Calculated results with some random noise added

Formula & Symmetry & Case & Theory & Remark & Result \\
\hline
4H-SiC & - & P on C's site next to P on C's site & approximate HSE06 & - & pair binding energy at total charge +2 -0.29 eV \\
HfZrO4 & Pc & La on Zr's site next to Y on Zr's site, an ordered alloy & approximate HSE06 & - & binding energy evaluated at mid-gap -0.34 eV \\
zincite (ZnO) & - & Ag on Zn's site next to interstitial Zn & approximate HSE06 & - & charge-neutral pair binding energy 3.47 eV \\
monoclinic ZrO2 & - & V_O defect and a single Zr vacancy side by side & approximate HSE06 & the host may rearrange around v_O–v_Zr(0); the host may rearrange around v_Zr(-2); v_Zr can rearrange into a lower defect & binding energy of the complex formed via v_O(+2) + v_Zr(-2) → v_O–v_Zr(0) 2.69 eV \\
monoclinic HfO2 & P21/c & nearest-neighbor pair of Sn at a Hf site and a S atom occupying an O site & approximate HSE06 & a level of S_O–Sn_Hf may be missing & binding energy (positive if they attract) (between neutral defects) 1.04 eV \\
wurtzite GaN & P63mc & Mn_Ga substitution beside a C atom occupying a Ga site & approximate HSE06 & - & complex binding energy, C_Ga(+1) + Mn_Ga(+2) → C_Ga–Mn_Ga(+3) 0.15 eV \\
cubic BAs & - & single As atom replacing B next to the B vacancy & approximate HSE06 & - & binding energy of the pair in charge state +1 1.56 eV \\
β-Ga2O3 & - & In on Ga's site next to interstitial H & approximate HSE06 & - & binding energy of the neutral pair 0.1 eV \\
HfSiO4 & I41/amd & N on O's site next to Ti on Hf's site & approximate HSE06 & - & stabilization energy of the pair in N_O(+3) + Ti_Hf(0) → N_O–Ti_Hf(+3) 1.57 eV \\
corundum (Al2O3) & - & complex of gallium substituting for aluminum and an oxygen vacancy & approximate HSE06 & - & binding energy (positive if they attract) (Ga_Al(0) + v_O(+2) → Ga_Al–v_O(+2)) 0.09 eV \\
Si2N2O & Cmc21 & Al_Si-Al_Si pair & approximate HSE06 & - & binding energy (positive if they attract) (Al_Si(-1) + Al_Si(-1) → Al_Si–Al_Si(-2)) -1.04 eV \\
CuAu-type InGaAs2 & - & empty As lattice site immediately neighbouring Te on the As sublattice, an ordered alloy & approximate HSE06 & - & E_B (neutral) 0.18 eV \\
rutile SnO2 & P42/mnm & nearest-neighbour configuration of Sb substituting for Sn and substitutional Ga on the Sn site & approximate HSE06 & - & binding energy (positive if they attract) (Ga_Sn(+1) + Sb_Sn(+1) → Ga_Sn–Sb_Sn(+2)) -0.16 eV \\
alpha-quartz SiO2 & P3221 & one C atom in place of a host Si atom as a nearest neighbour of the C-on-Si substitution & approximate HSE06 & C_Si–C_Si(0) may not be converged & stabilization energy of the pair in C_Si(0) + C_Si(0) → C_Si–C_Si(0) -0.34 eV \\
diamond cubic Si & Fd-3m & first-neighbour pair formed by Si at an interstitial site and Zn at a site normally held by Si & approximate HSE06 & Zn_Si–Si_i(+1) has rearranged away from the named sites & binding energy (positive if they attract) (Fermi level at mid-gap) 3.35 eV \\
hexagonal La2O3 & P-3m1 & complex of the lanthanum vacancy and a vacant oxygen site & approximate HSE06 & the host may rearrange around v_La–v_O(+1); the host may rearrange around v_La(-1) & binding energy (positive if they attract) (v_La(-1) + v_O(+2) → v_La–v_O(+1)) 0.65 eV \\
rutile GeO2 & - & N on O's site next to a vacancy of O & approximate HSE06 & - & charge-conserving binding energy for N_O(0) + v_O(+2) → N_O–v_O(+2) 0.04 eV \\
zinc-blende InP & F-43m & first-neighbour pair formed by a single Mg atom replacing In and N on the P sublattice & approximate HSE06 & - & binding energy for E_F pinned at the conduction band's bottom 0.42 eV \\
wurtzite AlN & P63mc & Zr on Al's site next to a vacancy of N & approximate HSE06 & - & binding energy associated with Zr_Al(-1) + v_N(-1) → Zr_Al–v_N(-2) 3.54 eV \\
ZrSiO4 & I41/amd & 1NN complex of F occupying one O site with a vacant Zr site & approximate HSE06 & - & binding energy (positive if they attract) (F_O(+1) + v_Zr(-2) → F_O–v_Zr(-1)) 2.03 eV \\
cubic AlAs & - & Be on Al's site next to O on As's site & approximate HSE06 & - & binding energy in the neutral charge state 2.45 eV \\
2H-WS2 & P63/mmc & Re atom occupying a W site next to a missing W atom & approximate HSE06 & the donor level of Re_W is probably too deep & binding energy (positive if they attract) (Re_W(+1) + v_W(-1) → Re_W–v_W(0)) 0.4 eV \\
bixbyite In2O3 & - & 1NN complex of an extra F atom between lattice sites with a single Zr atom replacing In & approximate HSE06 & F_i can rearrange into a lower defect & fixed-charge binding energy for Zr_In(+1) + F_i(-1) → Zr_In–F_i(0) 1.27 eV \\
sphalerite (ZnS) & - & Ag on Zn's site next to a vacancy of S & approximate HSE06 & - & equilibrium binding energy at the conduction band's bottom 0.76 eV \\